Values estimated by a neural network (not calculations).

Crystal  Space group  System  Theory  Remark  Result
Pmmn RuB2(001) on I-42d AgAlSe2(101), fit 2  -  -  ML-r2SCAN+rVV10 with HSE06 band edges  this method failed a lab check  Ec − EF at the interface 0.98 eV
RhLa₄Y  Pmma, No. 51  -  ML-r²SCAN  -  plasma energy ħω_p 2.13 eV
amorphous Hf41Al27La19Si13 oxide  -  -  ML-r²SCAN  a learned potential made the glass  DC dielectric constant 15.2
ML HfS₂/As(0001)  -  -  ML-r2SCAN+rVV10  -  unrelaxed work of separation W_sep 0.28 J/m2
a-Ge–Sb–S (24 at.% Ge, 14 at.% Sb and 62 at.% S)  -  -  ML-r2SCAN+D3  a learned potential made the glass  formation energy per atom -0.25 eV per atom
CdDyCsTe₃  Cmcm, No. 63  (0 1 0) surface  ML-r²SCAN  4f levels left out  ionisation energy 2.88 eV
Li dissolved in Au at 550 K  -  -  ML-r²SCAN  -  grain boundary segregation free energy -0.08 eV
amorphous Co70B30 oxynitride with 45% N  -  -  ML-r2SCAN+rVV10  a learned potential made the glass  formation energy per atom -1.06 eV per atom
Ag(001) on Ca-ended CaZrO3(010) (orthorhombic perovskite structure)  -  -  ML-r2SCAN+rVV10  this method failed a lab check  work of separation 0.80 J/m2
Fm3̄m MnSe(100)/Pnma BiCuS₂(001) junction  -  -  ML-r2SCAN+rVV10 with HSE06 band edges  -  VBM of MnSe relative to BiCuS₂ 0.86 eV
Rh₆HfSc₅  Cmmm, No. 65  -  ML-r²SCAN  -  estimated VBM–CBM gap 0.00 eV
IrSi₃/Al₂O₃ interface  -  -  ML-r²SCAN  a learned potential made the glass; this method failed a lab check  effective metal work function 4.10 eV